Values estimated by a neural network for known or invented materials (not calculations)

Calculations on Pr3Zr6In10Te6Se12 (space group Pm-3m) with ML-DFT-r2SCAN yield a resistivity at 300 K of 123 μΩ cm.
Calculations on the GaAs0.0625P0.3125Sb0.625/GaP interface, (001) orientation, at the in-plane lattice constant of GaAs with ML-HSE06 with spin–orbit coupling (remark: this method failed a lab check) yield an electron barrier from the first layer into the second of -0.2 eV.
Calculations on Ba1 Cu2 Sr3 (space group C2/m, no. 12) with ML-r2SCAN+rVV10 yield a shear modulus of 8 GPa.
Calculations on Nb3 O6 Y1 (space group P-62m, no. 189) with ML-DFT-r2SCAN yield a bulk modulus of 180 GPa.
With ML-DFT-r2SCAN, we obtain for Hf6 N7 Na1 (space group P-3m1, no. 164) (remark: without LO-TO splitting) a top optical phonon of 622 cm⁻¹.
Calculations on C1 F12 N3 P2 (space group P2_1, no. 4) with ML-r2SCAN+rVV10, without spin-orbit coupling, over all directions yield a mean electron mass of 25 electron masses.
Calculations on Al0.75Ga0.25As/Al0.4375Ga0.5625As on GaAs0.375P0.625(001) with ML-HSE06 with spin–orbit coupling (remark: this method failed a lab check) yield an electron barrier from the first layer into the second of 0.2 eV.
Calculations on Y4P3Pd3O9 (space group I4/mmm) with ML-r2SCAN+rVV10 yield an energy of formation of -2.7 eV per atom.